Estimated by a model fitted to DFT

Q: What does ML-estimated HSE06 give for P_O–V_O pair carrying total charge +1 in BeO (space group P63mc) (wurtzite)?
A: The diffusion barrier is 3.95 eV.

Task: estimate the ML-HSE06 result for substitutional nitrogen on the oxygen sublattice next to a nitrogen atom at an interstitial site in monoclinic HfO2 (remark: shallow levels aren't counted).
Answer: (0/-2) level measured from the valence band maximum 3.35 eV

Q: What does estimated HSE06 give for migration of interstitial aluminum in TiO2 (space group P42/mnm) (rutile, charge +1)?
A: The activation energy for migration is 1.1 eV.

Q: What does surrogate r2SCAN give for the Co interstitial with charge +1 in Al2O3 (θ-phase)?
A: The migration barrier is 0.29 eV.

Task: estimate the estimated HSE06 result for Ag on Sr's site next to Mg on Ti's site in tetragonal SrTiO3 (space group I4/mcm).
Answer: binding energy of the +1 complex 0.6 eV

Q: What does ML-estimated r2SCAN give for Ba_W–V_W pair in bcc W?
A: The activation energy for migration is 2.32 eV.

Q: What does surrogate HSE06 give for interstitial Mo diffusion in SiC (space group P63mc) (4H, charge +3)?
A: The diffusion barrier is 3.07 eV.

Task: estimate the ML-estimated HSE06 result for Si on N's site next to Sn on Si's site in beta-Si3N4 (remark: shallow levels aren't counted).
Answer: -1/-3 ionization level above the VBM 4.99 eV

Task: estimate the ML-predicted HSE06 result for Cd on Sn's site next to interstitial O in rutile SnO2 (space group P42/mnm) (remark: shallow levels aren't counted).
Answer: ε(+2/+1) − E_V 0.23 eV

Task: estimate the ML-estimated r2SCAN result for the +2 state of Pt_int in BN (zinc-blende).
Answer: hopping barrier for long-range diffusion 2.2 eV

Task: estimate the ML-HSE06 result for a F atom occupying an O site next to Li substituting for La in hexagonal La2O3 (space group P-3m1).
Answer: binding energy (positive if they attract) (F_O(+1) + Li_La(0) → F_O–Li_La(+1)) 0.47 eV

Task: estimate the surrogate r2SCAN result for Y migration by the interstitial mechanism in GaN (space group P63mc) (wurtzite, charge +1).
Answer: migration barrier 1.74 eV

Task: estimate the estimated HSE06 result for the C_Zr-Y_Zr complex in monoclinic ZrO2.
Answer: binding energy of the complex formed via C_Zr(+3) + Y_Zr(0) → C_Zr–Y_Zr(+3) 0.97 eV

Task: estimate the estimated HSE06 result for Cr migration by the interstitial mechanism in LaAlO3 (space group R-3c) (rhombohedral, charge +2).
Answer: migration barrier 1.71 eV

Task: estimate the ML-HSE06 result for Mn on In's site next to Sn on In's site in zinc-blende InP (space group F-43m).
Answer: binding energy of the 0 complex 0.3 eV

Task: estimate the surrogate HSE06 result for Al substituting for Ge next to interstitial Cl in germanium.
Answer: pair binding energy for a Fermi level at the conduction band's bottom 0.78 eV

Q: What does ML-r2SCAN give for the Br_O–V_O complex [+3] in MgO (rock-salt)?
A: The migration barrier is 2.57 eV.

Q: What does surrogate r2SCAN give for N in interstitial configuration [0] in CdTe (zinc-blende)?
A: The activation energy for migration is 0.78 eV.

Task: estimate the ML-estimated HSE06 result for the 1NN complex of Au substituting for Ge with substitutional P on the Si site in zinc-blende SiGe (space group F-43m) (an ordered alloy) (remark: shallow levels aren't counted).
Answer: 0/-1 thermodynamic level (from VBM) 0.67 eV

Q: What does ML-estimated HSE06 give for a Cr interstitial beside B on the Hf site in HfZrO4 (space group Pc) (an ordered alloy)?
A: The binding energy (positive if they attract) (between neutral defects) is 4.42 eV.

Q: What does surrogate HSE06 give for interstitial Cl next to interstitial Na in sinoite (Si2N2O)?
A: The equilibrium binding energy at the conduction band's bottom is 0.77 eV.

Q: What does ML-r2SCAN give for Be_Ni + V_Ni complex in fcc Ni?
A: The rate-limiting migration barrier is 1.07 eV.

Task: estimate the ML-predicted r2SCAN result for Fe in interstitial configuration, q = +3 in α-quartz SiO2.
Answer: migration barrier 0.21 eV

Task: estimate the ML-estimated HSE06 result for one K atom in an interstitial position immediately neighbouring Pt on the Si sublattice in diamond cubic Si (space group Fd-3m).
Answer: binding energy of the -1 complex 0.81 eV